Output of a DFT surrogate for real and hypothetical materials:

We ran ML-DD-RSH-CAM on Ni on Si's site in SiS2 [I-42d] (remark: further charges may be stable) and found that its (0/+1) charge transition level above the VBM is 0.38 eV. We ran ML-HSE06 on a vanadium-on-scandium antisite defect in VScO₄ [Cmcm] (remark: further charges may be stable) and found that its (0/+1) charge transition level above the VBM is 2.41 eV. When a vacant indium site in GaInSrO₄ [R3m] is calculated with ML-HSE06 (remark: further charges may be stable), the (0/+1) charge transition level above the VBM is 1.24 eV. We ran ML-r²SCAN with HSE06 band edges on a vacant copper site in GaCuSe₂ [Pna2₁] (remark: further charges may be stable) and found that its (0/+1) charge transition level above the VBM is 0.01 eV. We ran ML-HSE06 on P vacancy in MgGa2SiP4 [Pmn21] (remark: further charges may be stable) and found that its (0/+1) charge transition level above the VBM is 1.17 eV. When chlorine at the tellurium position in GeTe₂ [I4₁/acd] is calculated with ML-DD-RSH-CAM (remark: further charges may be stable), the (0/+1) charge transition level above the VBM is 0.79 eV. When a zinc-on-sulfur antisite defect in Y₂ZnS₄ [Fd3̄m] is calculated with ML-r²SCAN with HSE06 band edges (remark: further charges may be stable), the (0/+1) charge transition level above the VBM is 1.76 eV. We ran ML-DD-RSH-CAM on S vacancy in PtN2S2 [C2/m] (remark: further charges may be stable) and found that its (0/+1) charge transition level above the VBM is 0.87 eV.